# A fitted model's guesses for possibly hypothetical materials (not calculations)

Q: What does ML-r²SCAN give for La6Ge3AsPt8 (C2/m)?
A: The atomic volume is 23 A^3/atom.